Estimated by a model fitted to DFT

Q: What does surrogate HSE06 give for a single Sc atom replacing Hf next to the Ni_i defect in m-HfO2?
A: The binding energy (positive if they attract) (Sc_Hf(-1) + Ni_i(-1) → Sc_Hf–Ni_i(-2)) is 0.1 eV.